Approximate values: calculated results with some random noise added.

Density functional theory with approximate hybrid DFT (HSE06) puts the pair binding energy (positive means attraction) for (F_O-F_O)^2+ from F_O^+ + F_O^+ for F on O's site next to F on O's site in Si2N2O (Cmc21) at about -0.26 eV.
[approximate DFT (r2SCAN)] The pair binding energy (positive means attraction) for (O_P-v_In)^- from O_P^+ + v_In^2- for the O_P–v_In complex in zinc-blende indium phosphide (remark: O_P–v_In can rearrange into a lower defect; v_In can rearrange into a lower defect) is about 1.81 eV.
In the approximate DFT (r2SCAN) description of F on O's site next to F on O's site in cubic Y2O3 (Ia-3), the pair binding energy (positive means attraction) for (F_O-F_O)^0 from F_O^0 + F_O^0 is about 0.43 eV.
Checked the approximate DFT (r2SCAN) pair binding energy (positive means attraction) for (C_O-Ti_Hf)^2+ from C_O^2+ + Ti_Hf^0 for C on O's site next to Ti on Hf's site in HfZrO4 (Pc, an ordered alloy) and got 1.53 eV.
Note on the Hf_Al–O_i complex in corundum (alumina): pair binding energy (positive means attraction) for (Hf_Al-O_i)^2+ from Hf_Al^+ + O_i^+ with approximate hybrid DFT (HSE06) is -0.29 eV.
In this work, the pair binding energy (positive means attraction) for (Bi_Si-Bi_Si)^0 from Bi_Si^0 + Bi_Si^0 for Bi on Si's site next to Bi on Si's site in diamond cubic Si (Fd-3m) at the approximate hybrid DFT (HSE06) level is 0.3 eV.
The pair binding energy (positive means attraction) for (F_O-v_O)^- from F_O^- + v_O^0 that approximate PBE0 assigns to the F_O–v_O complex in zircon-type ZrSiO4 (remark: the host may rearrange around F_O(-1)) is about 0.3 eV.
For the O_i–O_i complex in monoclinic zirconia (P2_1/c), approximate hybrid DFT (HSE06) gives the pair binding energy (positive means attraction) for (O_i-O_i)^2- from O_i^2- + O_i^0 as -0.01 eV.
For the pair binding energy (positive means attraction) for Fermi level at the conduction band minimum for the C_Ga–Fe_Ga complex in wurtzite gallium nitride, the approximate hybrid DFT (HSE06) value is about 0.84 eV.
System: the Se_As–v_Ga complex in zinc-blende gallium arsenide (F-43m) (remark: v_Ga can rearrange into a lower defect); functional: approximate DFT (r2SCAN); pair binding energy (positive means attraction) for (Se_As-v_Ga)^2- from Se_As^+ + v_Ga^3-: 1.4 eV.
We consider the S_O–Zn_Ga complex in β-gallium oxide (C2/m), for which the approximate hybrid DFT (HSE06) pair binding energy (positive means attraction) for (S_O-Zn_Ga)^+ from S_O^2+ + Zn_Ga^- is 0.61 eV.
Approximate hybrid DFT (HSE06) puts the pair binding energy (positive means attraction) for (Nb_Hf-S_O)^7+ from Nb_Hf^+ + S_O^6+ for Nb on Hf's site next to S on O's site in monoclinic HfO2 (P21/c) (remark: Nb_Hf–S_O(+7) may not be converged; the host may rearrange around S_O(+6); S_O(+6) may not be converged; a level of Nb_Hf–S_O may be missing) at about -1.2 eV.
For the F_O–H_i complex in polar orthorhombic hafnium oxide (Pca2_1), the pair binding energy (positive means attraction) for Fermi level at the conduction band minimum at the approximate hybrid DFT (HSE06) level of theory is 0.7 eV.
Our approximate hybrid DFT (HSE06) estimate of the pair binding energy (positive means attraction) for (S_O-Cu_i)^7+ from S_O^4+ + Cu_i^3+ for the S_O–Cu_i complex in monoclinic hafnium oxide (remark: S_O–Cu_i(+7) may not be converged; the host may rearrange around S_O–Cu_i(+7); a level of S_O–Cu_i may be missing) is about -1.05 eV.
For the N_O–N_O complex in hexagonal lanthanum oxide (P-3m1) (remark: the host may rearrange around N_O(+2); a level of N_O–N_O may be missing), the pair binding energy (positive means attraction) for (N_O-N_O)^2+ from N_O^0 + N_O^2+ at the approximate PBE0 level of theory is 3.4 eV.
